Estimated by a model fitted to DFT

Compound & Method & Interfacial work of separation [J m⁻²] \\
\hline
titanium dioxide (110) [P4$_2$/mnm]/orthorhombic Ba$_3$P$_4$(110) stack & ML-estimated r2SCAN+rVV10 & 0.93 \\
A15 Nb$_3$Te(110)/bcc potassium(110) stack & ML-estimated r2SCAN+rVV10 & 0.86 \\